Surrogate-model predictions

{"compound": "monoclinic HfO2", "space_group": "P21/c", "system": "Li on Hf's site next to Nb on Hf's site", "method": "surrogate HSE06", "remark": "shallow levels aren't counted", "(0/2-) transition level above the valence band [eV]": 1.48}
{"compound": "θ-Al2O3", "space_group": "#12", "system": "diffusion of aluminum-site sodium via aluminum vacancies, q=-5", "method": "ML-estimated r2SCAN", "migration barrier [eV]": 2.68}
{"compound": "bixbyite In2O3", "space_group": "#206", "system": "diffusion of indium-site phosphorus via indium vacancies, q=-1", "method": "ML-r2SCAN", "migration barrier [eV]": 2.69}
{"compound": "diamond-cubic Ge", "space_group": "Fd-3m", "system": "S on Ge's site next to Zn on Ge's site", "method": "ML-estimated HSE06", "E_bind (positive if bound) for S_Ge²⁺ + Zn_Ge²⁻ ⇌ (S_Ge–Zn_Ge)⁰ [eV]": 1.73}